Machine-learning estimates, not calculations

According to ML-estimated hybrid DFT (HSE06), B_Si–Hf_Si in α-quartz SiO2 has a complex binding energy for B_Si^{•} + Hf_Si^{×} -> (B_Si–Hf_Si)^{•} (> 0 is attractive) of 0.59 eV.
At the ML-hybrid DFT (HSE06) level, Cl_O–K_i in monoclinic Ga2O3 shows a complex binding energy for Cl_O^{•} + K_i^{•} -> (Cl_O–K_i)^{••} (> 0 is attractive) of -0.37 eV.
According to ML-hybrid DFT (HSE06), Al_Hf–Lu_Hf in orthorhombic HfO2 [Pca2_1] has a complex binding energy for Al_Hf^{×} + Lu_Hf^{×} -> (Al_Hf–Lu_Hf)^{×} (> 0 is attractive) of 1.26 eV.
At the ML-estimated hybrid DFT (HSE06) level, O_Si–C_i in zinc-blende SiGe (atomically ordered alloy) shows a complex binding energy for O_Si^{×} + C_i′ -> (O_Si–C_i)′ (> 0 is attractive) of 2.25 eV.
According to surrogate hybrid DFT (HSE06), Mo_W–Be_i in 2H-WS2 has a complex binding energy for Mo_W^{×} + Be_i^{••} -> (Mo_W–Be_i)^{••} (> 0 is attractive) of -0.12 eV.
According to ML-hybrid DFT (HSE06), Mo on Si's site next to interstitial H in ZrSiO4 [I41/amd] has a complex binding energy for Mo_Si′ + H_i^{•} -> (Mo_Si–H_i)^{×} (> 0 is attractive) of 1.6 eV.
According to ML-predicted hybrid DFT (HSE06), Ba on Zr's site next to C on O's site in monoclinic ZrO2 [P21/c] has a complex binding energy for Ba_Zr′′ + C_O^{••••••} -> (Ba_Zr–C_O)^{••••} (> 0 is attractive) of 3.61 eV.
At the ML-predicted hybrid DFT (HSE06) level, As on O's site next to interstitial vanadium (V, which isn't a vacancy) in rutile GeO2 [P42/mnm] shows a complex binding energy for As_O′ + vanadium_i^{••} -> (As_O–vanadium_i)^{•} (> 0 is attractive) of 1.49 eV.
According to ML-predicted hybrid DFT (HSE06), Hf_O–S_O in monoclinic HfZrO4 [Pc] (atomically ordered alloy) has a complex binding energy for Hf_O^{••••} + S_O^{×} -> (Hf_O–S_O)^{••••} (> 0 is attractive) of 1 eV.
According to ML-hybrid DFT (HSE06), O on C's site next to Sc on Si's site in 4H-SiC [P63mc] has a complex binding energy for neutral pair from neutral constituents (> 0 is attractive) of 3.86 eV.
At the ML-hybrid DFT (HSE06) level, Pt_Si–Co_i in diamond cubic Si shows a complex binding energy for neutral pair from neutral constituents (> 0 is attractive) of 1.24 eV.
At the surrogate hybrid DFT (HSE06) level, I_Sb–V_Ga in zinc-blende GaSb [F-43m] shows a complex binding energy for I_Sb^{••} + V_Ga′′ -> (I_Sb–V_Ga)^{×} (> 0 is attractive) of 1.61 eV.
At the estimated hybrid DFT (HSE06) level, Cu_i–H_i in fluorite CaF2 shows a complex binding energy for neutral pair from neutral constituents (> 0 is attractive) of 3.6 eV.
According to ML-hybrid DFT (HSE06), C_i–N_i in zinc-blende GaAs [F-43m] has a complex binding energy for neutral pair from neutral constituents (> 0 is attractive) of 1.87 eV.
At the estimated hybrid DFT (HSE06) level, La_Mg–Mg_O in cubic MgO [Fm-3m] shows a complex binding energy for La_Mg^{•} + Mg_O^{••} -> (La_Mg–Mg_O)^{•••} (> 0 is attractive) of -0.3 eV.
According to ML-hybrid DFT (HSE06), Sc_B–Fe_i in h-BN has a complex binding energy for Sc_B^{×} + Fe_i^{••} -> (Sc_B–Fe_i)^{••} (> 0 is attractive) of 1.04 eV.
At the surrogate hybrid DFT (HSE06) level, Cd_Sn–Mg_Sn in rutile SnO2 [P4_2/mnm] shows a complex binding energy for Cd_Sn′ + Mg_Sn^{×} -> (Cd_Sn–Mg_Sn)′ (> 0 is attractive) of 1.32 eV.
According to ML-predicted hybrid DFT (HSE06), Cr_i–H_i in cubic C [Fd-3m] has a complex binding energy for neutral pair from neutral constituents (> 0 is attractive) of 3.53 eV.
According to ML-hybrid DFT (HSE06), Sr_Al–Zn_Al in α-Al2O3 has a complex binding energy for Sr_Al^{•} + Zn_Al^{×} -> (Sr_Al–Zn_Al)^{•} (> 0 is attractive) of 0.75 eV.
At the ML-hybrid DFT (HSE06) level, N_O–Sr_Sc in cubic Sc2O3 shows a complex binding energy for N_O^{••••} + Sr_Sc^{•} -> (N_O–Sr_Sc)^{•••••} (> 0 is attractive) of 0.57 eV.
According to ML-hybrid DFT (HSE06), Ga_i–Ga_i in hexagonal GaN has a complex binding energy for Ga_i^{•} + Ga_i^{•} -> (Ga_i–Ga_i)^{••} (> 0 is attractive) of 0.58 eV.
At the estimated hybrid DFT (HSE06) level, Mg_In–S_O in bixbyite In2O3 [Ia-3] shows a complex binding energy for Mg_In′ + S_O^{×} -> (Mg_In–S_O)′ (> 0 is attractive) of 0.23 eV.
At the ML-hybrid DFT (HSE06) level, In_W–Si_W in 2H-WSe2 shows a complex binding energy for neutral pair from neutral constituents (> 0 is attractive) of 0.35 eV.
At the ML-hybrid DFT (HSE06) level, Fe on In's site next to P on Zn's site in InGaZnO4 [P2/m] (an ordered alloy) shows a complex binding energy for Fe_In^{×} + P_Zn^{••} -> (Fe_In–P_Zn)^{••} (> 0 is attractive) of 0.67 eV.